Machine-learning estimates, not calculations

compound & case & method & remark & 0/-1 charge-state transition energy above the VBM [eV] \\
\hline
fluorite CaF2 & 1NN complex of Ta occupying one Ca site with the H_i defect & surrogate HSE06 & shallow levels aren't counted & 8.46 \\